compound; method; spacing [Å]
Na(110) on Mo-ended MoB2(0001) (rhombohedral MoB2 structure); ML-r2SCAN+rVV10; 2.79
CuZn(110) on MoB2(10−14) (rhombohedral MoB2 structure); ML-r2SCAN+rVV10; 1.82
Au(111) on B-ended NbB2(0001) (aluminium diboride structure); ML-r2SCAN+rVV10; 2.17
Ru(0001) on LiYF4(101); ML-r2SCAN+rVV10; 2.17
Cu(111) on MoSi2(101); ML-r2SCAN+rVV10; 1.78
Na(110) on zinc blende-type SiC(110); ML-r2SCAN+rVV10; 2.03
Mo(110) on Ni2B(101); ML-r2SCAN+rVV10; 1.84
NiAl(110) on Sc2O3(110); ML-r2SCAN+rVV10; 2.04